ZrSeO3 (P212121), (3 0 1) slab, from the bulk band edges by ML-r2SCAN+rVV10 => ionization potential 6.2 eV